Machine-learning estimates, not calculations

I4/mmm Y2BiO2(103) on P21/m ZrS3(001); estimated r2SCAN+rVV10 (remark: this method failed a lab check: work of separation); separation work 0.59 J m-2
Pm-3m TiIr3(110) on P21/c Ca3WO6(001); estimated r2SCAN+rVV10 (remark: this method failed a lab check: work of separation); separation work 1.96 J m-2
cubic carbon (111)/hexagonal zinc sulfide (0001)B junction; estimated r2SCAN+rVV10; separation work 2.32 J m-2
orthorhombic Cu2SnTe3 (010)/hexagonal hafnium (0001) junction; estimated r2SCAN+rVV10; separation work 2.47 J m-2
orthorhombic Ru5Si3 (010)/orthorhombic silicon diselenide (110) junction; estimated r2SCAN+rVV10 (remark: this method failed a lab check: work of separation); separation work 1.19 J m-2
rhodium (111)/lanthanum gallate (120) (orthorhombic perovskite type) interface; estimated r2SCAN+rVV10 (remark: this method failed a lab check: a work of adhesion's change between two substrates); ideal work of separation (W_sep) 1.74 J m-2
magnesium (0001)/zirconia (001) (baddeleyite structure) interface; estimated r2SCAN+rVV10 (remark: this method failed a lab check: a work of adhesion's change between two substrates); ideal work of separation (W_sep) 1.01 J m-2
hexagonal cadmium (10-10)/orthorhombic Ir3Si4 (100) junction; estimated r2SCAN+rVV10; separation work 1.95 J m-2
orthorhombic platinum digermanide (010)/tetragonal barium calcium tungstate (110) junction; estimated r2SCAN+rVV10 (remark: this method failed a lab check: work of separation); separation work 1.39 J m-2
face-centered cubic aluminum (100)/monoclinic Ba3As14 (010) junction; estimated r2SCAN+rVV10 (remark: this method failed a lab check: work of separation); separation work 0.62 J m-2
orthorhombic perovskite SrNbO3 (010)/Cu3Au-type HfIr3 (100) junction; estimated r2SCAN+rVV10; separation work 3.99 J m-2
α-Co2Si (001)/monoclinic Ga4GeO8 (001) junction; estimated r2SCAN+rVV10 (remark: this method failed a lab check: work of separation); separation work 2.04 J m-2